Rough figures, taken from calculations and perturbed at random

approximate HSE06 gives Ga on Ge's site next to S on Ge's site in diamond-cubic Ge (space group Fd-3m) a binding energy (positive if they attract) (Ga_Ge(-1) + S_Ge(+1) → Ga_Ge–S_Ge(0)) of 0.47 eV.
approximate r2SCAN gives N_int in Co (space group P63/mmc) (hcp) a hopping barrier for long-range diffusion (within the (0 0 1) plane) of 1.1 eV.
approximate r2SCAN predicts that Zn interstitial [+2] in Al2O3 (space group R-3c) (corundum) has a kinetic barrier to long-range diffusion (in all three dimensions) of 2.72 eV.
approximate HSE06 predicts that Hf on Al's site next to Hf on Al's site in rhombohedral LaAlO3 (space group R-3c) has a binding energy associated with Hf_Al(+1) + Hf_Al(+1) → Hf_Al–Hf_Al(+2) of -0.12 eV.